Note: every value here is a machine-learned estimate of the named method's result; none was calculated or measured. Some random noise has been added.

For a vacancy decorated with one P and two Zn on adjacent substitutional sites in germanium, the ML-estimated HSE06 cluster binding energy (isolated neutral vacancy and dopants minus the neutral cluster) is 3.4 eV.
For the defect-pair binding energy for one Sb atom in place of a host Se atom paired with an extra Co atom between lattice sites at nearest-neighbour distance in ZnSe (remark: all defects neutral), the ML-estimated HSE06 value is 2.2 eV.
Next is Ge (Fd-3m) containing the Nb_i defect and S on a host lattice site as nearest neighbours, where ML-estimated HSE06 puts the neutral complex binding energy at 1.8 eV.
For reference, the ML-estimated HSE06 pairwise binding energy for the Au_Zn substitutional defect adjacent to an interstitial O atom in ZnTe (remark: all defects neutral) is 0.6 eV.
When Ag(111) on SrO(001) (rock salt structure) with Cl at an areal density of 8.3 nm^-2 where the two meet (remark: this method failed a lab check: a work of adhesion's change between two substrates) is treated with ML-estimated r2SCAN+rVV10, the impurity-modified work of separation is 0.94 J/m².
Modelling Cr(110)/NbN(110) (rock salt structure) with 7.3 atoms/nm² of O between film and substrate (remark: not checked against measurements) with ML-estimated r2SCAN, one finds that the relaxed work of adhesion is 2.00 J/m2.
The ML-estimated HSE06 neutral binding energy (referenced to the two isolated neutral defects, positive if pairing is favoured) for the nearest-neighbour configuration of an extra Ag atom between lattice sites and a single Ca atom replacing Ge in rutile GeO2 is 4.60 eV.
ML-estimated HSE06 puts the full dissociation energy (cost of separating the cluster into a vacancy and individual dopants, all neutral) for the vacancy-centred GaSe3V cluster in germanium at about 6.8 eV.
At the ML-estimated HSE06 level, the trap binding energy (last interstitial only, all species neutral, positive if trapped) for Zn at an interstitial site added to a monovacancy with three P substituted in its first shell in Ge (Fd-3m) is 4.3 eV.
The predicted defect binding energy (pair and separate parts all uncharged, positive means bound) for the first-neighbour pair formed by one F atom in place of a host As atom and substitutional Cl on the As site in zinc-blende BAs, using ML-estimated HSE06, is about 1.66 eV.
For Br on the O sublattice immediately neighbouring a vacancy left by a missing Al atom in θ-Al2O3, the neutral-pair binding energy expected from ML-estimated HSE06 is 7.8 eV.
In this work, the work of separation for the NiAl(110)/Si-ended CoSi(111) (FeSi structure) interface after the addition of 1.1e15 atoms/cm² of O (remark: not checked against measurements) at the ML-estimated r2SCAN level is about 1.0 J/m².
The ML-estimated r2SCAN prediction for the work of separation of ZrO2-ended cubic perovskite-type BaZrO3(001) coated with Ir(001), with Cl at 2/3 monolayer coverage at the boundary (remark: not checked against measurements) is about 0.2 J/m2.
Checked the ML-estimated r2SCAN relaxed work of separation (cost per unit area of detaching the film, with the impurity on the more favourable face) for Nb(110) in contact with Ta2C(0001) (anti-CdI2 structure) across an interface containing an amount of Cl equivalent to 1 ML (remark: not checked against measurements) and got about 1.68 J/m².
[ML-estimated r2SCAN] The best-site segregation energy for the Mg_Si substitutional defect where Yb meets Si(001) (remark: an idealized interface) is about -3.1 eV.
In the case of interstitial N placed at the TiB2 (AlB2 type)-on-Si(111) interface (remark: an idealized interface), the segregation energy (minimum dopant energy over interface sites minus its energy within the semiconductor) from ML-estimated r2SCAN is -2.1 eV.
ML-estimated HSE06 puts the neutral-pair binding energy for a defect pair in zinc-blende ZnSe with a single C interstitial next to Br substituting for Se at 1.53 eV.
